ML-r²SCAN+U and HSE06 gives ZrVO4 in I41/a a static dielectric constant κ of 30.

ML-r²SCAN+rVV10 with HSE06 band edges gives a tetragonal Si3Ge(110) [diamond structure (100)]/rhombohedral CaCN2(01-12) stack a valence band offset of the film with respect to the substrate of 2.7 eV.

an ML model of a dielectric-dependent hybrid + spin-orbit coupling gives La0.5Bi0.5ScO3/CaSnO3 on KTaO3(001) (remark: this method failed a lab check) a conduction band offset of the second layer with respect to the first layer of -0.6 eV.

ML-PBEsol gives VSbP in P2/m a room-temperature resistivity of 43 uOhm cm.

ML-r²SCAN+rVV10 predicts that amorphous BSiLiOx (B:Si:Li = 47:43:10) (remark: a learned potential made the glass) has a density ρ of 2.1 g/cc.

ML-r2SCAN predicts that MgAu2Sn3 in Pn-3m has a ΔEf of -0.2 eV per atom.

ML-r²SCAN+rVV10 with HSE06 band edges predicts that a cubic GaAs(110)/tetragonal TeO2(101) stack has a valence band offset of the film with respect to the substrate of 2.4 eV.

ML-r²SCAN, quasi-harmonic to first order predicts that Ca3Rh7B2 in R-3m has a r²SCAN orientation-averaged coefficient of linear thermal expansion at 300 K of 10 ×10⁻⁶ K⁻¹.

ML-r²SCAN with HSE06 band edges predicts that AlN(000-1) with a CuZn overlayer (remark: this method failed a lab check) has a ΦBn of 3.4 eV.

ML-r2SCAN predicts that NbIr3 on diamond(110) has an interface energy per unit area of 4.6 J/m2.

ML-r2SCAN gives Rh2ZnB in R3m a ħω_p of 5.7 eV.

ML-r²SCAN with HSE06 band edges predicts that VAu2 on GaAs(110) (remark: this method failed a lab check) has a ΦBn of 0.7 eV.

ML-HSE06 gives amorphous Sr-Si-O-N (cation ratio Sr:Si = 54:46, N/(N+O) = 0.23) (remark: a learned potential made the glass) an estimated E_gap (incl. tail states) of 3.8 eV.

ML-r²SCAN with hybrid band edges predicts that an a-Zr0.9Si0.1O2/Ge7Sn stack (remark: a learned potential made the glass; this method failed a lab check) has a conduction band offset of the insulator with respect to the semiconductor of 2.7 eV.

ML-r²SCAN+rVV10 with HSE06 band edges gives P42/mnm MoO2(100) on I-42d CdSiAs2(101) (remark: this method failed a lab check) a ΦBn of 1.2 eV.

ML-r2SCAN gives Tl2CdGeTe4 in I-42m an electronic part of the relative permittivity at the r²SCAN level of 12.

ML-r²SCAN+rVV10 predicts that Fm-3m Cs2TeCl6(110) on P63mc ZnO(11-20) (remark: this method failed a lab check) has a work of separation of 0.4 J/m2.

ML-r2SCAN gives a dilute Ga solute in Au in Fm-3m a solution energy referenced to the solute's elemental chemical potential of -0.2 eV.

ML-r2SCAN predicts that Hg2Te2As2Se3 in Cc has a direction-averaged phonon thermal conductivity of the isotopically pure crystal at 300 K from the Boltzmann transport equation with r2SCAN of 0.5 W/(m·K).

ML-r2SCAN predicts that RbK2Cu3As2 in R-3m has a shear modulus of elasticity of 13 GPa.

ML-r2SCAN gives the (001) facet of BaCu2Si2 in Cmcm an E_vac − EF of 1.5 eV.

ML-r²SCAN with HSE06 band edges predicts that a V_Cu center in AgCuCdGeS4 in I-4 (remark: further charges may be stable) has an acceptor level (1-/0) above Ev of 0.1 eV.

ML-r2SCAN gives LaZn2 in Fd-3m a ħω_p of 4.5 eV.

ML-r2SCAN predicts that ThZrO4 in P2/c (at 300 K) has a monoisotopic lattice thermal conductivity of 7 W/(m·K).